Learned estimates of DFT results for materials that may not exist (not simulated directly)

Zr_Dy in Dy2O3 (dysprosium sesquioxide) [C2/m, no. 12] (defect formation energy minimized over growth conditions) was studied in ML-r2SCAN with HSE06 band edges (remark: further charges may be stable), where its defect formation energy at mid-gap equals -1.20 eV.
Zn_i in scheelite-type ErAsO4 was studied in an ML model of the study of a defect (r2SCAN, against HSE06's band edges) (remark: further charges may be stable), where its defect formation energy at mid-gap under the most favorable growth conditions equals 3.47 eV.